Surrogate-model predictions

According to ML-predicted r²SCAN+rVV10, ditungsten carbide (010) (Pbcn) on cadmium diarsenide (100) (I4122) (remark: this method failed a lab check: work of separation) has a work of separation per unit area of 2.29 J/m².
According to ML-predicted r²SCAN+rVV10, AlTi4N3(0001) (P63/mmc) on zinc thiogallate (100) (I-4) (remark: this method failed a lab check: work of separation) has a work of separation per unit area of 2.56 J/m².
According to ML-predicted r²SCAN+rVV10, I41md TaP(103) on I41/a SrZnF4(112) (remark: this method failed a lab check: work of separation) has a work of separation per unit area of 0.82 J/m².
At the ML-predicted r²SCAN+rVV10 level, FeNi3(110) (Pm-3m) on calcium stannate (0001) (R-3) (remark: this method failed a lab check: work of separation) shows a work of separation per unit area of 0.99 J/m².